The point defect Hf_{Al} in Al2O3 (aluminum oxide) (C2/m) was studied in ML-r2SCAN (remark: further charges may be stable), where its transition level above valence band (+1/0) equals 5.59 eV. The (001) surface plane of Ba4AuGa intermetallic (P4/mmm) was studied in ML-r2SCAN+rVV10, where its work function equals 2.90 eV. Within ML-r2SCAN with HSE06's shift, a-Al-Y-Hf-O (cation ratio Al:Y:Hf = 55:35:10) (remark: a learned potential made the glass; this method failed a lab check) is found to have an estimated Tauc gap of 5.80 eV. Within ML-r2SCAN+rVV10 with HSE06 band edges, Fm-3m NiSi2(110) on P4/nmm BiOI(001) (remark: this method failed a lab check) is found to have an electron barrier of -0.23 eV. Within ML-r2SCAN+rVV10 with HSE06 band edges, PdAs2(110) [Pa-3] deposited on CuBr(110) [F-43m] (remark: this method failed a lab check) is found to have an electron barrier of 1.39 eV. Within ML-r2SCAN+rVV10, the NaF(100) [Fm-3m]/Al2O3(100) [C2/m] interface (remark: this method failed a lab check) is found to have a work of separation of 0.62 J/m². KBe4As3 (potassium beryllium arsenide) (Pna2_1) (temperature: 300) was studied in ML-r2SCAN, where its mean lattice thermal conductivity with one isotope of each element at 300 K by the Boltzmann equation in r2SCAN equals 5.1 W/(m K). Within ML-r2SCAN+rVV10, RbNaHfSe3 (rubidium sodium hafnium selenide) (P-1) is found to have a hole mass of 1.02 m_e. PdSn4 on CdSe(000-1) was studied in ML-r2SCAN, where its interface energy equals 0.42 J/m². Within ML-r2SCAN+rVV10 with HSE06 band edges, Pm-3m Ti3AlC(100) on C2/m Al2O3(100) (remark: this method failed a lab check) is found to have an electron barrier of 1.79 eV. Within ML-r2SCAN, MgAlAsTe (R3m) is found to have a shear modulus of 24.6 GPa. Within ML-r2SCAN, the (110) surface plane of antiperovskite Ca3SbN is found to have an ionization potential of 1.88 eV. Within ML-r2SCAN with HSE06 band edges, a Sc5Pb3 contact on Si(001) (remark: this method failed a lab check) is found to have an electron barrier of 0.11 eV. the Al0.375Ga0.625As0.6875Sb0.3125/Al0.0625Ga0.9375P0.6875Sb0.3125 heterojunction on AlP(110) was studied in ML-HSE06+SOC (remark: this method failed a lab check), where its electron barrier from the first layer into the second equals 0.12 eV. K2BaZn2S4 (potassium barium zinc sulfide) (C2/m) was studied in ML-r2SCAN+rVV10, where its estimated band gap equals 2.48 eV. Y7As3Se6 (R-3) was studied in ML-r2SCAN, where its hole mass equals 0.60 m_e. Sr6TiZn3Cr2O15 (Cmc2_1) was studied in ML-r2SCAN, where its mean lattice thermal conductivity with one isotope of each element at 300 K by the Boltzmann equation in r2SCAN equals 2.10 W/(m K). a NiB contact on SiGe(110) was studied in ML-r2SCAN, where its interface energy equals 0.60 J/m². Within ML-r2SCAN+U, the neutral point defect v_{O} in CaCoOsO6 (calcium cobalt osmium oxide) (P312) (at the O-rich extreme) is found to have a defect formation energy of 2.11 eV. the β-Ga1.25Al0.75O3/β-AlGaO3 heterojunction on β-Al1.5In0.5O3(001) was studied in an ML model of a dielectric-dependent hybrid+SOC (remark: this method failed a lab check), where its hole barrier from the first layer into the second equals 0.06 eV. The point defect As_{S} in HfS3 (hafnium sulfide) (Cmcm) was studied in ML-r2SCAN+rVV10 with HSE06 band edges (remark: further charges may be stable), where its transition level above valence band (+1/0) equals 0.78 eV. a Hf3Si2 contact on AlN(0001) was studied in ML-r2SCAN with HSE06 band edges (remark: this method failed a lab check), where its electron barrier equals 2.11 eV. Within ML-r2SCAN+rVV10, the ZrTe3(001) [P2_1/m]/CuAl(10-1) [C2/m] interface (remark: this method failed a lab check) is found to have a work of separation of 1.04 J/m². A single Cd ↔ Sn site swap in CdSnP2 (cadmium tin phosphide) (I-42d) (charge: 0) was studied in ML-r2SCAN, where its energy to exchange two nearby atoms equals 0.95 eV.